Output of a DFT surrogate (not simulated directly).

Q: What does ML-HSE06 give for BaSc2SnNiSe3 in P1, #1?
A: The refractive index n is 3.4.

Task: estimate the ML-HSE06, of the electrons alone, at long wavelengths result for Ba5Sn7SeS17 in P-4.
Answer: refractive index n 2.3

Task: estimate the ML-HSE06 result for Ba2CaSi3Ag6O12 in P-3, #147.
Answer: refractive index n 1.9

Task: estimate the ML-r2SCAN+rVV10 and HSE06 result for C8H10CoBr4O6S2 in P-1, #2.
Answer: refractive index n 1.7

Task: estimate the ML-HSE06 result for GeMoO4 in P2_13, #198.
Answer: refractive index n 1.9

Q: What does ML-r2SCAN give for SrSO4 in F-43m, #216?
A: The refractive index n is 1.47.

Task: estimate the ML-r2SCAN, of the electrons alone, at long wavelengths result for TlYO3 in P-3c1, #165.
Answer: refractive index n 2.2

Q: What does ML-r2SCAN and HSE06 give for Zn2MnCrN4 in I-42m, #121?
A: The refractive index n is 2.9.

Task: estimate the ML-r2SCANh, of the electrons alone, at long wavelengths result for ZnInAsS in Pca21.
Answer: refractive index n 2.8

Task: estimate the ML-HSE06 result for CaAg2Nb4O12 in P4/nbm, #125.
Answer: refractive index n 2.3

Task: estimate the ML-HSE06 result for AgNb3O8 in C2/c, #15.
Answer: refractive index n 2.3

Task: estimate the ML-HSE06 result for Sr3GeSe4 in Pmn2_1, #31.
Answer: refractive index n 2.4

Q: What does ML-r2SCAN give for RbAu(SeO4)2 in P-1?
A: The refractive index n is 1.8.

Q: What does ML-r2SCAN give for CdGe2O5 in P-1?
A: The refractive index n is 2.0.

Task: estimate the ML-r2SCAN and PBEsol+U result for RaRuO3 in P3m1, #156.
Answer: refractive index n 3.2

Task: estimate the ML-PBEsol+U result for NiSe in P6_3/mmc, #194.
Answer: refractive index n 4.2

Q: What does ML-r2SCAN give for Cs3PS4 in Pmn21?
A: The refractive index n is 1.8.

Q: What does ML-r2SCAN and HSE06 give for CoSnTeO6 in P-31c, #163?
A: The refractive index n is 2.0.

Q: What does ML-r2SCAN give for Li2V4O11 in R-3c?
A: The refractive index n is 2.4.

Q: What does ML-r2SCAN and r2SCAN+rVV10 give for Zn3P2S8 in C2, #5?
A: The refractive index n is 2.3.

Q: What does ML-HSE06 give for Ba2MnWN4 in I-42m, #121?
A: The refractive index n is 2.5.

Task: estimate the ML-r2SCAN and r2SCAN+rVV10 result for Tm2S3 in Pnma, #62.
Answer: refractive index n 2.7

Q: What does ML-r2SCAN and r2SCAN+rVV10 give for KBiS2 in C2/m?
A: The refractive index n is 2.6.

Task: estimate the ML-r2SCAN, of the electrons alone, at long wavelengths result for BaAu2SiTe4 in C222_1, #20.
Answer: refractive index n 3.1